Approximate values: calculated results with some random noise added.

The table lists the approximate DFT (r2SCAN) highest transition-state energy among solute hops for vacancy-mediated aluminum diffusion on the tungsten sublattice in bcc W as 0.2 eV.
Using approximate DFT (r2SCAN), we find that the complex binding energy (Ga_Al⁰ + Ge_Al¹⁺ ⇌ (Ga_Al–Ge_Al)¹⁺, positive = bound) for Ga_Al-Ge_Al in α-Al₂O₃ is about -0.22 eV.
Going by approximate hybrid DFT (HSE06), the charge-state transition level (2+/0) referenced to the VBM for N_O-Hᵢ in theta-Al₂O₃ should be about 0.92 eV.
Our approximate r2SCAN+rVV10 with HSE06 band edges estimate of the n-type Schottky barrier for Fm-3m ZrC(100) on P4/nmm LaOF(001) (remark: this method failed a lab check: a barrier's change between two metals on one substrate) is about 2.6 eV.
